A fitted model's guesses for possibly hypothetical materials (not first-principles results)

* monoclinic Al5SnTe2Rh2(010) (P2): ML-r2SCAN work function Φ 4.50 eV
* cubic RuMo(311) (Fd-3m): ML-r2SCAN work function Φ 4.23 eV
* orthorhombic PdMg5Al2(010) (Immm): ML-r2SCAN work function Φ 3.70 eV
* cubic IrSb7(211) (Im-3m): ML-r2SCAN work function Φ 4.53 eV
* tetragonal ordered PtHg0.5Cd0.5(113) (P4/mmm): ML-r2SCAN work function Φ 4.63 eV
* tetragonal Nb2CuSi2(101) (P4/mbm): ML-r2SCAN work function Φ 4.48 eV
* GdHf2N3 (P-3m1), (0001) surface: ML-r2SCAN work function Φ 3.37 eV
* cubic ordered Ba0.5Ca1.5Nb(311) (Fd-3m): ML-r2SCAN work function Φ 2.62 eV
* MgCoCu (Imma), (001) surface: ML-r2SCAN work function Φ 3.92 eV
* trigonal AgSn3Se2(01-13) (P-3m1): ML-r²SCAN+rVV10 work function Φ 4.20 eV
* cubic ScCo2Ge(110) (Fm-3m): ML-r2SCAN work function Φ 3.91 eV
* La2BN (C2/m), (401) surface: ML-r2SCAN work function Φ 2.52 eV